Machine-learned estimates follow: all values approximate what the named method would give, and none is a calculation or measurement. Some random noise has been added.

When a single tantalum interstitial at the interface of Si(111) with an overlayer of NbGe$_{2}$ (remark: an idealized interface) is treated with ML-r2SCAN, the segregation energy (minimum dopant energy over interface sites minus its energy within the semiconductor) is -1.6 eV.
The short answer is that the ML-r2SCAN+rVV10 impurity-modified work of separation for the Sn(100)/HfSi$_{2}$(111) (C49 type) stack with boron at an areal density of 5.3 nm^-2 between the layers (remark: this method has passed no lab check, and failed one on pairs that react) is 1.2 J m-2.
In this work, the relaxed work of separation (cost per unit area of detaching the film, with the impurity on the more favourable face) for the Fe(110)/TiN(001) (rock salt type) stack with 0.30 ML of silicon between the layers (remark: not checked against measurements) at the ML-r2SCAN level is about 1.95 J m-2.
For the energy of segregation (dopant at the optimal interface site minus dopant in the semiconductor) for one manganese atom in an interstitial position at the Ge(100) face beneath a layer of Sc$_{3}$Si$_{5}$ (remark: an idealized interface), the ML-r2SCAN value is -3.8 eV.
ML-HSE06 puts the complex binding energy for neutral pair from neutral constituents (positive means attraction) for an O-for-Ge substitution next to the S interstitial (O_Ge–S_i) in zinc-blende Si0.5Ge0.5 (chemically ordered alloy) at about 3.11 eV.
ML-r2SCAN dopant segregation energy for the Mn_i defect placed at the Ga-on-Si(111) interface (remark: an idealized interface): -2.0 eV.
Property: binding energy for neutral defects (isolated defects minus complex); system: a defect pair of a Bi atom occupying an O lattice site and a Sb atom occupying an O lattice site in α-quartz GeO2; ML-HSE06 value: 0.4 eV.
With ML-HSE06, the complex binding energy (neutral pair from neutral constituents, isolated defects minus complex) for a complex of an interstitial Pt atom and substitutional In on the Si site in 3C-SiC (F4̄3m) is 2.7 eV.
ML-r2SCAN+rVV10 predicts the relaxed adhesion energy (work per area to split the interface, minimized over which surface keeps the impurity) for an overlayer of Sr(001) on TiC(001) (rock salt type) with 4.5e14 atoms/cm² of fluorine at the buried interface (remark: this method has passed no lab check, and failed one on pairs that react) to be 1.31 J m-2.
The ML-r2SCAN prediction for the relaxed adhesion energy (work per area to split the interface, minimized over which surface keeps the impurity) of Nb(110) on BaO-terminated BaTiO$_{3}$(001) (cubic perovskite type) with 7.4e14 fluorine atoms per square centimetre where the two meet (remark: not checked against measurements) is about 0.8 J m-2.
With ML-r2SCAN, the segregation energy for aluminum at an interstitial site at the Sc/Ge(111) interface (remark: an idealized interface) is about -3.8 eV.
